cubic Gd2Ge2O7, neutral gadolinium-site vacancy (VGd), Gd-rich regime by ML-r2SCAN meta-GGA -> net moment change 4.94 μB
Be2Si3SnO10 [Fd-3m] by ML-r2SCAN meta-GGA -> C11 429 GPa
Rb2LaP2S7 [P2_1/c] by ML-r2SCAN+rVV10 -> DOS effective mass m*_DOS (holes) 4.1 m₀
Sr3Ni7B2 [P6_3/mmc] by ML-r2SCAN meta-GGA -> root-mean-square Fermi velocity 3.14 ×10⁵ m/s
a-Bi24.3Zr13.1O62.6 by ML-r2SCAN+rVV10 (remark: a learned potential made the glass) -> avg. bond length 2.221 Å
Bi2ClF5 [P2_1/m] by ML-r2SCAN+rVV10 -> gravimetric heat capacity at constant volume (298 K) 0.331 J/g·K
Ca2Ni2SF6 [Fd-3m] by ML-r2SCAN+U -> magnetization M 0.001 μ_B/atom
Sc5Ti5Zn12Au4 [P4/mnc] by ML-r2SCAN meta-GGA -> root-mean-square Fermi velocity 2.51 ×10⁵ m/s
CeVSn2O8 [R-3m] by ML-r2SCAN+U -> vibrational Helmholtz free energy at 100 K 64.1 meV/atom
Zn4GeO6 [P4_12_12], (001) slab, from the bulk band edges by ML-HSE06 hybrid DFT -> CBM depth below vacuum 3.90 eV
Cu7AgW4S16 [P4mm] by ML-r2SCAN+rVV10 and r2SCAN -> maximum longitudinal piezoelectric strain coefficient 1.4 pC/N
C5S3N3ClO2 [P2_1/c] by ML-r2SCAN+rVV10 shifted to the HSE06 gap -> direct-transition absorption onset at α = 10 × 10⁴ cm⁻¹ 2.30 eV